Estimates, from a fitted model

# ML-estimated Young's modulus E [GPa]
Fe13Ni126 [P6_3/mmc, No. 194]: 230
KBa3HoHf2S9: 70
Sc3Cu5: 110
Ti2AlC0.4N0.6 [P6_3/mmc, No. 194]: 290
NbMn4C4N: 350
Sn7Ni3: 110
Eu3Sc2Sn2Te10: 42
Ba2InNbLa0.018Yb0.018O6.054: 210
H4Si6S2N3: 47
AlBSb: 130
Li2CdSn: 51
Pb8Ge5: 42
Ti14C2N7O9: 290
MgTa2C: 240
Ti0.8W0.2C: 502
Ag2S0.93Se0.07: 27
RbLiZnP2O7: 59
Cd0.9Mg0.1: 48
Hf4AlC3: 310
MgZr4MnN4: 280
Au0.92Zr0.08: 80
Ni2Sn0.57B2.43 [P4_2/mnm, No. 136]: 260
Na0.9Ba0.1: 6.5
Ce0.94Y0.06MgSi2: 130